Machine-learning estimates, not calculations

{"formula": "ZB GaAs", "case": "Ca_Ga-Na_i complex", "xc": "surrogate HSE06", "binding energy (positive if they attract) (Fermi level at mid-gap) [eV]": 0.44}
{"formula": "3C-SiC", "case": "Ge replacing a C atom paired with Sb substituting for C", "xc": "surrogate HSE06", "binding energy (positive if they attract) (Fermi level at mid-gap) [eV]": -0.3}
{"formula": "zinc-blende ZnSe", "case": "Re on the Zn site next to Sn replacing a Zn atom", "xc": "ML-HSE06", "complex binding energy, Re_Zn(0) + Sn_Zn(0) → Re_Zn–Sn_Zn(0) [eV]": 0.35}
{"formula": "m-ZrO2", "case": "interstitial K atom and the Ca_Zr substitutional defect side by side", "xc": "ML-predicted HSE06", "binding energy (positive if they attract) (between neutral defects) [eV]": 4.02}
{"formula": "β-Ga2O3", "case": "Ga_O substitution next to a gallium interstitial", "xc": "ML-estimated HSE06", "binding energy (positive if they attract) (Ga_O(+5) + Ga_i(+3) → Ga_O–Ga_i(+8)) [eV]": -2.56}
{"formula": "monoclinic HfO2", "sg": "P21/c", "case": "P_Hf-Si_Hf complex", "xc": "ML-predicted HSE06", "E_B (neutral) [eV]": 0.74}
{"formula": "2H-WS2", "sg": "P63/mmc", "case": "C on S's site next to Se on S's site", "xc": "ML-predicted HSE06", "complex binding energy, C_S(-1) + Se_S(0) → C_S–Se_S(-1) [eV]": 0.03}
{"formula": "diamond cubic Si", "sg": "Fd-3m", "case": "complex of a Sc_Si substitution and a vacant Si site", "xc": "ML-HSE06", "binding energy (positive if they attract) (Fermi level at mid-gap) [eV]": 2.26}